Machine-learning estimates, not calculations

With ML-hybrid DFT (HSE06), we obtain for Au on C's site next to Sb on Si's site in 4H-SiC (space group P63mc) an E$_{bind}$ (positive if bound) for Fermi energy at mid-gap of 1.04 eV.